{"compound": "GaCu3Mo3Ru9", "space_group": "P4/mmm", "method": "ML-r2SCAN", "shear modulus [GPa]": 120}
{"compound": "Ge2SbPSe2", "space_group": "P3m1", "method": "ML-r2SCAN+rVV10", "shear modulus [GPa]": 22.7}
{"compound": "ScPt2Cl3", "space_group": "P6/mmm", "method": "ML-r2SCAN", "shear modulus [GPa]": 10.2}
{"compound": "La2Ir3Al9", "space_group": "Cmcm", "method": "ML-r2SCAN", "shear modulus [GPa]": 82}
{"compound": "Nb8O9N7", "space_group": "Pmm2", "method": "ML-r2SCAN", "shear modulus [GPa]": 71}
{"compound": "ZrMn(AsO4)2", "space_group": "C2/m", "method": "ML-r2SCAN+U", "shear modulus [GPa]": 45.2}
{"compound": "LiBiSnO4", "space_group": "P212121", "method": "ML-r2SCAN+rVV10", "shear modulus [GPa]": 45.7}
{"compound": "La3Pd3Sb4", "space_group": "I-43d", "method": "ML-r2SCAN+rVV10", "shear modulus [GPa]": 33.9}